{"formula": "Ba2La3NbO12", "sg": "Amm2", "xc": "ML-r²SCAN", "remark": "without LO-TO splitting", "highest zone-center phonon [cm-1]": 981}
{"formula": "B2Nb3", "sg": "P-3m1", "xc": "ML-r²SCAN", "predicted band gap [eV]": 0.00}
{"formula": "Pt3Sn(111) deposited on HfO2(001) (tetragonal zirconia type)", "xc": "ML-r2SCAN+rVV10", "remark": "this method failed a lab check", "work of separation [J/m²]": 0.87}
{"formula": "fresnoite-type O8Rb2V3", "xc": "ML-r2SCAN+U", "formation energy [eV/atom]": -2.46}
{"formula": "BaO9V4", "sg": "P2/c", "case": "(11-1)-oriented surface", "xc": "ML-r²SCAN", "ionization potential [eV]": 5.04}
{"formula": "Bi(0001) deposited on TaN-terminated ε-Fe2N-type Ta2N(−12−11)", "xc": "ML-r2SCAN+rVV10", "remark": "this method failed a lab check", "work of separation [J/m²]": 1.52}
{"formula": "NbRh on top of CdZnTe2(110)", "xc": "ML-r²SCAN", "interface energy [J/m²]": 0.82}
{"formula": "AgI2K", "sg": "Cmcm", "case": "(151)-oriented surface", "xc": "ML-r²SCAN", "surface energy [J/m2]": 0.14}
{"formula": "AgScTe2", "sg": "P-3m1", "case": "N replacing Te (N_Te)", "xc": "ML-HSE", "remark": "further charges may be stable", "transition level above valence band (0/-1) [eV]": 0.01}
{"formula": "GaMgY", "sg": "R3", "xc": "ML-r²SCAN", "resistivity at 300 K [μΩ cm]": 58}
{"formula": "Cl in Pd at 600 K", "xc": "ML-r²SCAN", "free energy of segregation to grain boundaries [eV]": -0.86}
{"formula": "CdMgTe4Zn2", "sg": "I-4", "case": "antisite Mg on the Zn sublattice (Mg_Zn), in the growth environment that most promotes this defect", "xc": "ML-r2SCAN+rVV10 with HSE06 band edges", "remark": "further charges may be stable", "formation energy with Fermi level in mid gap [eV]": 0.01}
{"formula": "Mg3Rh9Sn12Te8", "sg": "R-3m", "xc": "ML-r²SCAN", "shear modulus [GPa]": 38.5}
{"formula": "Mn4Pt7Ni6", "sg": "Im-3m", "case": "(211) surface", "xc": "ML-RPBE", "adsorption energy of O by RPBE [eV]": 0.05}
{"formula": "FeNi2PrY", "sg": "Pmma", "case": "(100)-oriented surface", "xc": "ML-r²SCAN", "work function [eV]": 3.13}
{"formula": "BaLaMg", "sg": "P42/mnm", "xc": "ML-r²SCAN", "plasma frequency [eV]": 2.35}
{"formula": "CoAl(110) deposited on MnP-type NiGe(111)", "xc": "ML-r2SCAN+rVV10", "remark": "this method failed a lab check", "work of separation [J/m²]": 3.00}
{"formula": "Mo3ReTa6", "sg": "P21/m", "case": "(113)-oriented surface", "xc": "ML-r²SCAN", "surface energy [J/m2]": 2.95}
{"formula": "Ba2Fe2O5", "sg": "P-1", "xc": "ML-r²SCAN", "static dielectric constant": 17.0}
{"formula": "Bi7Hg4La10Sb", "sg": "Cmce", "xc": "ML-r2SCAN+rVV10", "shear modulus [GPa]": 28.1}
{"formula": "Pb3SbBr3", "sg": "P21/m", "xc": "ML-r2SCAN+rVV10", "hole mass [m_e]": 0.187}
{"formula": "Bi4Te3S3", "sg": "P63/mcm", "xc": "ML-r2SCAN+rVV10", "predicted band gap [eV]": 0.64}
{"formula": "H36C23NClO6", "sg": "P21", "xc": "ML-r²SCAN", "electronic permittivity by r2SCAN": 2.44}
{"formula": "Au8In3Sn", "sg": "Cm", "case": "(11-1)-oriented surface", "xc": "ML-r²SCAN", "surface energy [J/m2]": 0.66}
{"formula": "Co2Li4Nb4O25Ti5", "sg": "P1", "xc": "ML-HSEsol", "predicted band gap [eV]": 3.45}
{"formula": "F8MgRb6", "sg": "P4/mbm", "xc": "ML-r2SCAN+rVV10", "formation energy [eV/atom]": -3.09}
{"formula": "NaO6SbW", "sg": "R3", "xc": "ML-HSE", "predicted band gap [eV]": 4.11}
{"formula": "Al12Cu8Rh3Ta5Ti3Zr24", "sg": "P1", "xc": "ML-r2SCAN, quasi-harmonic to first order", "mean linear thermal expansion at 300 K by r2SCAN [10⁻⁶/K]": 7.9}
{"formula": "Ca9Cu12Po2", "sg": "P1", "case": "(100)-oriented surface", "xc": "ML-r2SCAN+rVV10", "surface energy [J/m2]": 0.73}
{"formula": "HfRu on top of Cd2SeTe(110)", "xc": "ML-r²SCAN", "interface energy [J/m²]": 0.80}
{"formula": "Li2N2Na2Zn", "sg": "R-3", "case": "(02-21)-oriented surface", "xc": "an ML model of the study of adsorption in HSE06 (starting from r2SCAN+rVV10's structures)", "adsorption energy of S by HSE06 [eV]": -1.46}
{"formula": "BaTiO3/BiAlxY1−xO3 (x = 0.5) heterojunction on SrTiO3(001)", "xc": "an ML model of a dielectric-dependent hybrid+SOC", "remark": "this method failed a lab check", "electron barrier from the first layer into the second [eV]": 0.75}